Estimated by a model fitted to DFT

With ML-estimated r2SCAN+rVV10, we obtain for Ta(110) on top of Mo<sub>3</sub>B<sub>2</sub>(201) an interfacial work of separation of 5.2 J/m².

Calculations on Hf<sub>2</sub>Si(211) on top of VNi<sub>3</sub>(101) with ML-estimated r2SCAN+rVV10 yield an interfacial work of separation of 4.9 J/m².

With ML-estimated r2SCAN+rVV10, we obtain for P4/nmm PaAs2(001) on Pm-3m CuAu3(100) an interfacial work of separation of 2.1 J/m².

Calculations on the Pt(001)/Mo<sub>2</sub>C(101) interface with ML-estimated r2SCAN+rVV10 (remark: this method has passed no lab check, and failed one on pairs that react) yield an interfacial work of separation of 4.6 J/m².

With ML-estimated r2SCAN+rVV10, we obtain for FePt(100) on top of CuSe<sub>2</sub>(101) an interfacial work of separation of 2.4 J/m².

Calculations on Cmcm FeAl6(001) on Pm-3n Cr3Si(111) with ML-estimated r2SCAN+rVV10 yield an interfacial work of separation of 4.1 J/m².

Calculations on Co<sub>2</sub>MnGe(110) on top of Pt<sub>3</sub>Si(10-1) with ML-estimated r2SCAN+rVV10 yield an interfacial work of separation of 3.4 J/m².

Calculations on Fm-3m TaN(100) on C2/m Nb6C5(11-1) with ML-estimated r2SCAN+rVV10 yield an interfacial work of separation of 3.4 J/m².

With ML-estimated r2SCAN+rVV10, we obtain for LaSb<sub>5</sub>O<sub>12</sub>(10-14) on top of InGaAs<sub>2</sub>(100) [zincblende (110)] an interfacial work of separation of 0.9 J/m².

Calculations on InAs(100) on top of SiSe<sub>2</sub>(010) with ML-estimated r2SCAN+rVV10 yield an interfacial work of separation of 0.4 J/m².

With ML-estimated r2SCAN+rVV10, we obtain for hexagonal NbN(10-11) on top of ZrSi<sub>2</sub>(010) an interfacial work of separation of 4.2 J/m².

Calculations on I4/mmm ZrAl3(001) on P42/nmc HfO2(001) with ML-estimated r2SCAN+rVV10 (remark: this method failed a lab check: work of separation) yield an interfacial work of separation of 1.5 J/m².

Calculations on the Mo(110)/Li-terminated LiAlO<sub>2</sub>(101) interface with ML-estimated r2SCAN+rVV10 (remark: this method failed a lab check: a work of adhesion's change between two substrates) yield an interfacial work of separation of 0.9 J/m².

With ML-estimated r2SCAN+rVV10, we obtain for IrO<sub>2</sub>(101) on top of BaI<sub>2</sub>(001) (remark: this method failed a lab check: work of separation) an interfacial work of separation of 0.8 J/m².

With ML-estimated r2SCAN+rVV10, we obtain for Sr<sub>3</sub>V<sub>2</sub>O<sub>8</sub>(0001) on top of Zn<sub>2</sub>PN<sub>3</sub>(100) an interfacial work of separation of 1 J/m².

Calculations on Fm-3m DyH2(111) on P-3m1 HfS2(0001) with ML-estimated r2SCAN+rVV10 (remark: this method failed a lab check: work of separation) yield an interfacial work of separation of 1.5 J/m².

With ML-estimated r2SCAN+rVV10, we obtain for YSe(100) on top of t-ZrO<sub>2</sub>(001) (remark: this method failed a lab check: work of separation) an interfacial work of separation of 1.1 J/m².

With ML-estimated r2SCAN+rVV10, we obtain for VP(10-10) on top of CoSn<sub>2</sub>(110) an interfacial work of separation of 1.9 J/m².

Calculations on rhombohedral Mo3Te4(01-12) on rhombohedral LiCoO2(10-14) with ML-estimated r2SCAN+rVV10 (remark: this method failed a lab check: work of separation) yield an interfacial work of separation of 0.4 J/m².

Calculations on Im-3m W(110) on Fm-3m CsH(100) with ML-estimated r2SCAN+rVV10 (remark: this method failed a lab check: work of separation) yield an interfacial work of separation of 1 J/m².

Calculations on Nb<sub>5</sub>B<sub>6</sub>(010) on top of Ge(100) with ML-estimated r2SCAN+rVV10 (remark: this method failed a lab check: work of separation) yield an interfacial work of separation of 3.2 J/m².

Calculations on YbHg(110) on top of Ag(111) with ML-estimated r2SCAN+rVV10 yield an interfacial work of separation of 2.1 J/m².

Calculations on BaMoO<sub>4</sub>(001) on top of InGaO<sub>3</sub>(0001) with ML-estimated r2SCAN+rVV10 yield an interfacial work of separation of 0.7 J/m².

Calculations on Fm-3m Co(110) on Fd-3m LaNi2(111) with ML-estimated r2SCAN+rVV10 yield an interfacial work of separation of 2.9 J/m².